Machine-learning estimates, not calculations

* zirconium digermanide (010) (Cmcm) on top of GST(0001) (P-3m1): surrogate r2SCAN+rVV10 (remark: this method failed a lab check: work of separation) ideal work of separation 1.23 J/m2
* Pm-3n Nb3Au(100) on P4/nmm Ba2OTe(001): surrogate r2SCAN+rVV10 (remark: this method failed a lab check: work of separation) ideal work of separation 1.36 J/m2
* C2/m NbSb2(20-1) on P63/mmc Os(0001): surrogate r2SCAN+rVV10 ideal work of separation 2.9 J/m2
* VRh$_3$(100) (Pm-3m) on top of cesium(110) (Im-3m): surrogate r2SCAN+rVV10 ideal work of separation 1.14 J/m2
* MgPd(111) (Pm-3m) on top of potassium hexachlorostannate (111) (Fm-3m): surrogate r2SCAN+rVV10 (remark: this method failed a lab check: work of separation) ideal work of separation 1.33 J/m2
* Ba$_4$Sb$_2$O(101) (I4/mmm) on top of AlGaN$_2$(110) (Pmc2$_1$) [wurtzite (10-10)]: surrogate r2SCAN+rVV10 ideal work of separation 1.41 J/m2
* P6/mmm TiB2(10-12) on F-43m CdS(100): surrogate r2SCAN+rVV10 (remark: this method failed a lab check: work of separation) ideal work of separation 2.33 J/m2
* titanium aluminum carbide 312 (0001) (P6$_3$/mmc) on top of palladium(111) (Fm-3m): surrogate r2SCAN+rVV10 ideal work of separation 5.57 J/m2
* Nb$_3$Pt(110) (Pm-3n) on top of Fe$_3$Al$_2$Si$_4$(010) (Cmcm): surrogate r2SCAN+rVV10 ideal work of separation 4.22 J/m2
* calcium chromate (110) (I4$_1$/amd) on top of Cu$_2$CdSiS$_4$(110) (Pmn2$_1$): surrogate r2SCAN+rVV10 ideal work of separation 0.5 J/m2
* PrPt$_2$(111) (Fd-3m) on top of molybdenum dioxide (10-1) (P2$_1$/c): surrogate r2SCAN+rVV10 ideal work of separation 2.99 J/m2
* Nb$_4$AlC$_3$(0001) (P6$_3$/mmc) on top of ErMg(111) (Pm-3m): surrogate r2SCAN+rVV10 ideal work of separation 3.27 J/m2